{"formula": "ordered Ca0.5Sr1.5Sn", "sg": "No. 26", "xc": "ML-r²SCAN", "electron-polaron mass m_pol [mₑ]": 0.25}
{"formula": "GdSbS16Cl3F3", "sg": "No. 14", "xc": "ML-r2SCAN+rVV10 and r2SCAN", "electron-polaron mass m_pol [mₑ]": 4}
{"formula": "K2MgGeO4", "sg": "Pc", "xc": "ML-r²SCAN", "electron-polaron mass m_pol [mₑ]": 0.8}
{"formula": "BaMgB2O5", "sg": "No. 14", "xc": "ML-r²SCAN", "electron-polaron mass m_pol [mₑ]": 0.9}
{"formula": "CsNa2Sm(PO4)2", "sg": "No. 164", "xc": "ML-r²SCAN", "electron-polaron mass m_pol [mₑ]": 1.2}
{"formula": "Ba2ScAlS5", "sg": "Cmc21", "xc": "ML-r2SCAN+rVV10 and r2SCAN", "electron-polaron mass m_pol [mₑ]": 0.9}
{"formula": "Ba9HfTi11Te24O9", "sg": "No. 1", "xc": "ML-r²SCAN", "electron-polaron mass m_pol [mₑ]": 1.9}
{"formula": "CaAl2SiO3N2", "sg": "No. 19", "xc": "ML-r²SCAN", "electron-polaron mass m_pol [mₑ]": 0.6}
{"formula": "CaLa2S4", "sg": "No. 62", "xc": "ML-r²SCAN", "electron-polaron mass m_pol [mₑ]": 1.0}
{"formula": "Rb6PdGe2S8", "sg": "No. 2", "xc": "ML-r2SCAN+rVV10 and r2SCAN", "electron-polaron mass m_pol [mₑ]": 5}
{"formula": "BaIn2Sn2As2P4", "sg": "P-1", "xc": "ML-r2SCAN+rVV10 and r2SCAN", "electron-polaron mass m_pol [mₑ]": 0.31}
{"formula": "Ra(OH)Cl", "sg": "No. 62", "xc": "ML-r²SCAN", "electron-polaron mass m_pol [mₑ]": 0.8}